Calculated results with some random noise added

InGaZnO4 (space group P2/m), tin in place of one indium atom beside a nitrogen atom occupying an oxygen site, an ordered alloy by approximate HSE06 -> charge-neutral pair binding energy 1.54 eV
beta-Si3N4, Ti replacing a Si atom beside a C_N substitution by approximate HSE06 -> binding energy (positive if they attract) (Fermi level at the conduction band's bottom) -2.07 eV
wurtzite GaN (space group P63mc), Mg on Ga's site next to P on N's site by approximate HSE06 (remark: Mg_Ga–P_N(+5) may not be converged; Mg_Ga–P_N can rearrange into a lower defect) -> association energy for Mg_Ga(0) + P_N(+1) + 4 h⁺ → Mg_Ga–P_N(+5) 3.88 eV
bixbyite Sc2O3, Sc monovacancy directly beside Zr substituting for Sc by approximate HSE06 -> binding energy of the -2 complex 0.88 eV